Rough figures, taken from calculations and perturbed at random.

The binding energy Eb ((Mg_Ga-S_O)⁻¹ formed from Mg_Ga⁻¹ + S_O⁰, energy released on pairing) obtained with approximate HSE06 for the sulfur–magnesium complex (S_O–Mg_Ga) in beta-Ga₂O₃ (No. 12) is about -0.1 eV.
The predicted binding energy Eb (p-type limit, EF = Ev, energy released on pairing) for Ge on Si's site next to Mg on Si's site in 4H-SiC (P63mc), using approximate HSE06, is 0.1 eV.
When the vacancy–fluorine complex (Va_O–F_O) in tetragonal SrTiO₃ (remark: sensitive to the host's soft mode; the perfect host can distort, which the reference lacks) is treated with approximate HSE06, the binding energy Eb (EF = Ev + Eg/2, energy released on pairing) is -0.2 eV.
At the approximate PBE0 level, the binding energy Eb ((N_O-Ta_Hf)⁺³ formed from N_O⁺² + Ta_Hf⁺¹, energy released on pairing) for the tantalum–nitrogen complex (Ta_Hf–N_O) in polar orthorhombic HfO₂ (No. 29) is -0.53 eV.
The entry for Al on Zr's site next to Si on Zr's site in monoclinic ZrO2 (P21/c) records the approximate r2SCAN binding energy Eb ((Al_Zr-Si_Zr)⁻¹ formed from Al_Zr⁻¹ + Si_Zr⁰, energy released on pairing) as 0.6 eV.
Approximate r2SCAN | the hydrogen–aluminum complex (Hᵢ–Al_Si) in low quartz (SiO₂) (remark: Al_Si–H_i(-2) is lower with its parts further apart) | binding energy Eb ((Al_Si-Hᵢ)⁻² formed from Al_Si⁻¹ + Hᵢ⁻¹, energy released on pairing) | about -0.5 eV
The binding energy Eb ((Ta_W-Hᵢ)⁰ formed from Ta_W⁻¹ + Hᵢ⁺¹, energy released on pairing) for the hydrogen–tantalum complex (Hᵢ–Ta_W) in tungstenite (WS₂) (No. 194), according to approximate r2SCAN, is 1.1 eV.
For the binding energy Eb ((Al_C-Mg_C)⁺¹ formed from Al_C⁰ + Mg_C⁺¹, energy released on pairing) of the magnesium–aluminum complex (Mg_C–Al_C) in diamond (C), approximate r2SCAN yields about 3.5 eV.
With the approximate HSE06 functional, the binding energy Eb ((C_N-Hf_Si)⁺¹ formed from C_N⁺¹ + Hf_Si⁰, energy released on pairing) for C on N's site next to Hf on Si's site in β-Si3N4 (P63/m) works out to -0.4 eV.
According to approximate PBE0, the binding energy Eb ((F_O-W_Hf)⁻¹ formed from F_O⁺¹ + W_Hf⁻², energy released on pairing) for F on O's site next to W on Hf's site in HfZrO4 (Pc, an ordered alloy) equals about 0.74 eV.
Approximate HSE06 predicts the binding energy Eb ((Cd_Ga-Gaᵢ)⁺² formed from Cd_Ga⁻¹ + Gaᵢ⁺³, energy released on pairing) for the gallium–cadmium complex (Gaᵢ–Cd_Ga) in hexagonal GaN to be 2.3 eV.
